1. ScCoPt5Si2 in P4/mmm: ML-r²SCAN imaginary dielectric function ε2 (interband only) at 0.5 eV 44.1